Surrogate-model predictions for known or invented materials:

ML-HSE gives BCoH2NaO9P2 (P2_1/c) an estimated bandgap energy of 5.1 eV. ML-HSE gives C2AuBS4 (I-42m) an estimated bandgap energy of 1.6 eV. ML-HSE gives AlAuS2 (P4_2/nmc) an estimated bandgap energy of 2.5 eV. ML-HSE gives Ba2EuNbO6 (C2/m) an estimated bandgap energy of 3.5 eV. ML-HSE gives AgF12In3K2 (P2_1) an estimated bandgap energy of 3.6 eV. ML-HSE gives InO6ThTl (P-31c) an estimated bandgap energy of 2.3 eV. ML-HSE gives La2Nb4O28Th4Y5 (Cc) an estimated bandgap energy of 1.9 eV. ML-HSE gives O3SbY (R-3) an estimated bandgap energy of 4.1 eV. ML-HSE gives Ca2Mn2S12O12·2H2O (P21/c) an estimated bandgap energy of 4.3 eV. ML-HSE predicts that Cs3PaPu2S6 (C2/m) has an estimated bandgap energy of 0.0 eV. ML-HSE06 with spin-orbit coupling gives As3In2Na5S5 (C2) an estimated bandgap energy of 2.0 eV. ML-HSE predicts that Cu4HfSi2 (P4_2/mnm) has an estimated bandgap energy of 0.0 eV. ML-HSE gives Ba6Co7O30Sr6Y5 (C2/m) an estimated bandgap energy of 2.7 eV. ML-HSE gives In3Li2O8Sb (C2) an estimated bandgap energy of 3.6 eV. ML-DD-RSH-CAM with spin-orbit coupling predicts that As12BGa8In3 (Pmmn) has an estimated bandgap energy of 0.9 eV. ML-HSE predicts that HgMo2S4Zn (R3m) has an estimated bandgap energy of 1.1 eV. ML-HSE gives Nb5Te2N6 (P63/mmc) an estimated bandgap energy of 0.0 eV. ML-HSE gives Br2Cl8Mg2Sr3 (P2/c) an estimated bandgap energy of 6.2 eV. ML-HSE predicts that C15F18O5 (P-1) has an estimated bandgap energy of 4.3 eV. ML-HSE gives O4SrThTl2 (P2/m) an estimated bandgap energy of 2.5 eV. ML-HSE predicts that BeCa3N6Pa2 (C2/m) has an estimated bandgap energy of 2.4 eV. ML-GW (G₀W₀@r²SCAN) gives Al2BiSb3 (Cc) an estimated bandgap energy of 1.1 eV. ML-HSE predicts that Al2GeTe2 (P2_1/m) has an estimated bandgap energy of 1.3 eV. ML-HSE predicts that Ce2Cs3O6Th (C2/m) has an estimated bandgap energy of 0.0 eV.